crystal & symmetry & method & predicted bandgap [eV] \\
\hline
CsBiO3 & Pm-3m & ML-DFT (r2SCAN) & 0.0 \\